Estimated by a model fitted to DFT

compound; symmetry; case; theory; remark; result
SiC; P63mc; interstitial Hf diffusion, 4H, charge +1; estimated HSE06; -; activation energy for migration 2.19 eV
monoclinic HfO2; -; Ba_Hf-N_i pair; surrogate HSE06; -; energy gain upon Ba_Hf(-1) + N_i(+2) → Ba_Hf–N_i(+1) 1.99 eV
Si; -; W substituting Si and migrating via a Si vacancy in the +1 charge state, diamond-cubic; estimated r2SCAN; -; migration barrier 1.98 eV
In2O3; Ia-3; interstitial carbon diffusion, bixbyite, charge -2; ML-estimated r2SCAN; -; migration barrier 1.97 eV
w-AlN; -; Zn_Al-Zr_Al complex; estimated HSE06; -; binding energy (positive if they attract) (between neutral defects) 4.36 eV
fluorite CeO2; -; first-neighbour pair formed by Sb substituting for Ce and a single Sc atom replacing Ce; ML-predicted HSE06; -; association energy for Sb_Ce(+1) + Sc_Ce(-1) → Sb_Ce–Sc_Ce(0) 0.38 eV
GaAs; -; Mn on Ga moving with a neighbouring V_Ga carrying total charge -2, zinc-blende; estimated r2SCAN; -; hopping barrier for long-range diffusion 2.12 eV
orthorhombic Si2N2O; -; Ga at a site normally held by Si adjacent to one N atom in place of a host O atom; surrogate HSE06; shallow levels aren't counted; transition level above valence band (+1/0) 0.64 eV